Calculated results with some random noise added

## rhombohedral LaAlO3 (R-3c), Ca on La's site
approximate HSE06 results
(0/-) charge transition level below the CBM: 5.16 eV